Surrogate-model predictions

When Ni diffusing interstitially in bixbyite Sc₂O₃ (space group Ia-3) (1+ charge state) is calculated with ML-predicted r2SCAN meta-GGA, the migration barrier is 1.21 eV.
When H diffusing interstitially in rutile GeO₂ (space group P4₂/mnm) (1- charge state) is calculated with ML-r2SCAN meta-GGA, the migration barrier is 0.8 eV.
When I diffusing interstitially in wurtzite ZnO (space group P6₃mc) (1- charge state) is calculated with surrogate HSE06 hybrid DFT, the migration barrier is 0.92 eV.
When Si migration by the interstitial mechanism in ZrO2 (space group P42/nmc) (tetragonal, charge -2) is calculated with ML-HSE06 hybrid DFT, the migration barrier is 1.26 eV.
We ran surrogate HSE06 hybrid DFT on Nb diffusing interstitially in hexagonal La₂O₃ (space group P-3m1) (5+ charge state) and found that its migration barrier is 1.75 eV.
When Al-vacancy-assisted migration of Al-site Fe in corundum Al₂O₃ (space group R-3c) (2- charge state) is calculated with ML-r2SCAN meta-GGA, the migration barrier is 2.5 eV.
When vanadium diffusing interstitially in zincblende GaP (space group F-43m) (4+ charge state) is calculated with estimated r2SCAN meta-GGA, the migration barrier is 1.78 eV.
When Si-vacancy-assisted migration of Si-site I in 4H-SiC (space group P6₃mc) (1- charge state) is calculated with surrogate HSE06 hybrid DFT, the migration barrier is 4.66 eV.
We ran ML-estimated HSE06 hybrid DFT on Ag migration by the vacancy mechanism in AlN (space group P63mc) (wurtzite, on Al's site, paired with a vacancy of Al, charge -5) and found that its migration barrier is 2.35 eV.
When Hf migration by the interstitial mechanism in ZnTe (space group F-43m) (zinc-blende, charge +2) is calculated with surrogate r2SCAN meta-GGA, the migration barrier is 1.46 eV.
When Sb migration by the interstitial mechanism in MoS2 (space group P63/mmc) (bulk 2H, charge +3) is calculated with ML-r2SCAN meta-GGA, the migration barrier is 1.4 eV.
When C migration by the vacancy mechanism in Si (space group Fd-3m) (diamond-cubic, on Si's site, paired with a vacancy of Si, charge 0) is calculated with ML-estimated HSE06 hybrid DFT, the migration barrier is 2.84 eV.
We ran ML-predicted HSE06 hybrid DFT on O-vacancy-assisted migration of O-site Te in bixbyite In₂O₃ (space group Ia-3) (neutral charge state) and found that its migration barrier is 3.37 eV.
When Ti-vacancy-assisted migration of Ti-site Mo in anatase TiO₂ (space group I4₁/amd) (2- charge state) is calculated with ML-r2SCAN meta-GGA, the migration barrier is 2.9 eV.
When Co-vacancy-assisted migration of Co-site Ba in fluorite-type CoSi₂ (space group Fm-3m) is calculated with ML-predicted r2SCAN meta-GGA, the migration barrier is 2.96 eV.
When H diffusing interstitially in zincblende BAs (space group F-43m) (1+ charge state) is calculated with ML-HSE06 hybrid DFT, the migration barrier is 0.65 eV.
When Si diffusing interstitially in polar orthorhombic HfO₂ (space group Pca2₁) (2+ charge state) is calculated with ML-estimated r2SCAN meta-GGA, the migration barrier is 1.76 eV.
We ran ML-predicted HSE06 hybrid DFT on Fe diffusing interstitially in diamond-cubic C (space group Fd-3m) (2+ charge state) and found that its migration barrier is 2.21 eV.
We ran estimated r2SCAN meta-GGA on In-vacancy-assisted migration of In-site Sr in zincblende InP (space group F-43m) (4- charge state) and found that its migration barrier is 2 eV.
When Au-vacancy-assisted migration of Au-site Pt in fcc Au (space group Fm-3m) is calculated with ML-r2SCAN meta-GGA, the migration barrier is 0.66 eV.
When Ta diffusing interstitially in diamond-cubic Ge (space group Fd-3m) (2+ charge state) is calculated with ML-r2SCAN meta-GGA, the migration barrier is 1.71 eV.
We ran ML-r2SCAN meta-GGA on S diffusing interstitially in rhombohedral YOF (space group R-3m) (neutral charge state) and found that its migration barrier is 1.09 eV.
We ran ML-r2SCAN meta-GGA on Na migration by the vacancy mechanism in Y2O3 (space group Ia-3) (bixbyite, on Y's site, paired with a vacancy of Y, charge -5) and found that its migration barrier is 2.3 eV.
We ran ML-predicted r2SCAN meta-GGA on O diffusing interstitially in zincblende GaSb (space group F-43m) (2- charge state) and found that its migration barrier is 1.69 eV.